Throughout this document, values are a machine-learned model's estimates of what the named functional would produce, not calculations or measurements. Some random noise has been added.

Result for La on Si's site next to interstitial H in diamond cubic Si (Fd-3m), estimated HSE06 level, binding energy (positive if they attract) (between neutral defects): 2.73 eV.
With estimated r2SCAN, the work of separation for the interface between CuAu (101) and molybdenum monoboride (112) containing an amount of Mn equivalent to 0.17 ML (remark: not checked against measurements) is 2.6 J/m².
System: the Ti_i-Zn_i associate in 3C-GaP; functional: estimated HSE06; pairing energy (energy released on pairing) for neutral pair from neutral constituents: 0.8 eV.
Evaluating the dopant segregation energy (best interface site relative to the semiconductor interior, negative if the interface is preferred) for Be at a site normally held by Si at the interface between tungsten disilicide (MoSi2 type) and SiGe (110) (remark: an idealized interface) with estimated r2SCAN gives about -1.4 eV.
When an interface between niobium-germanium and germanium (110) containing Sn at a site normally held by Ge (remark: an idealized interface) is treated with estimated r2SCAN, the interface segregation energy (referenced to the dopant inside the semiconductor, negative if the best interface site attracts it) is -0.48 eV.
Note that the estimated r2SCAN dopant segregation energy for a single S interstitial placed at the chromium-on-silicon (111) interface (remark: an idealized interface) is -1.56 eV.
The estimated r2SCAN value of the segregation energy (best interface site versus semiconductor bulk, negative values favour pile-up) for an extra S atom between lattice sites at the boundary between silicon (100) and a film of Hf5Ge3 (remark: an idealized interface) is -2.4 eV.
According to estimated r²SCAN+rVV10, the interfacial work of separation for titanium nitride (001) on nickel disilicide (110) with N impurities at 8.6e14 cm⁻² between them (remark: this method has passed no lab check, and failed one on pairs that react) equals about 2.8 J/m².
The entry for the (In$_\text{Ge}$ + W$_\text{i}$) complex in germanium records the estimated HSE06 complex binding energy (neutral pair from neutral constituents, energy released on pairing) as about 1.2 eV.
For titanium nitride (001) on molybdenum monoboride (112) with S at a coverage of 0.61 ML where the two meet (remark: this method has passed no lab check, and failed one on pairs that react), we find the estimated r²SCAN+rVV10 relaxed film-substrate work of separation to be about 1.2 J/m².
